- Fe$_{6}$GeMn$_{5}$ in P4/nbm: ML-r2SCAN resistivity–mean free path product (ρλ) 19 ×10⁻¹⁶ Ω m²
- Al$_{21}$Ga$_{3}$Ni$_{8}$Y$_{8}$Zn$_{8}$ in P$\bar{3}$: ML-r2SCAN resistivity–mean free path product (ρλ) 25 ×10⁻¹⁶ Ω m²
- Nb$_{2}$Ni$_{3}$Rh$_{3}$ in Pmmm: ML-r2SCAN resistivity–mean free path product (ρλ) 17 ×10⁻¹⁶ Ω m²
- As$_{3}$La$_{2}$Ni$_{4}$Zn in P$\bar{4}$m2: ML-r2SCAN resistivity–mean free path product (ρλ) 16 ×10⁻¹⁶ Ω m²
- MgPt2Zn2 in C2/m: ML-r2SCAN resistivity–mean free path product (ρλ) 11 ×10⁻¹⁶ Ω m²
- V6Nb5 in C2/m: ML-r2SCAN resistivity–mean free path product (ρλ) 9 ×10⁻¹⁶ Ω m²
- InPr₂Ge₂ in P4/mbm: ML-r2SCAN resistivity–mean free path product (ρλ) 24 ×10⁻¹⁶ Ω m²
- Ag$_{10}$Ge$_{8}$In$_{2}$Sb$_{3}$Se$_{12}$Zn$_{5}$ in P4/mmm: ML-r2SCAN resistivity–mean free path product (ρλ) 40 ×10⁻¹⁶ Ω m²
- La$_{2}$MgPt$_{6}$Sn in R$\bar{3}$m: ML-r2SCAN resistivity–mean free path product (ρλ) 30 ×10⁻¹⁶ Ω m²
- Au$_{3}$Sr$_{7}$ in Pbca: ML-r2SCAN resistivity–mean free path product (ρλ) 44 ×10⁻¹⁶ Ω m²
- PdRh$_{2}$Sr$_{6}$ in P$\bar{3}$1m: ML-r2SCAN resistivity–mean free path product (ρλ) 37 ×10⁻¹⁶ Ω m²
- Si$_{6}$V$_{2}$W in C222: ML-r2SCAN resistivity–mean free path product (ρλ) 28 ×10⁻¹⁶ Ω m²